Values estimated by a neural network for known or invented materials (not calculations)

Calculations on CuVAuO4 (copper vanadium gold oxide) (No. 74) with ML-DFT-r2SCAN yield an E_f of -1.34 eV atom⁻¹.
With ML-r2SCAN with HSE06's shift, we obtain for melt-quenched amorphous Al–Sr–Ti–O (15.3 at.% Al, 13.3 at.% Sr, 11.7 at.% Ti and 59.7 at.% O) (remark: a learned potential made the glass; this method failed a lab check) an estimated Tauc-plot optical bandgap of 4.80 eV.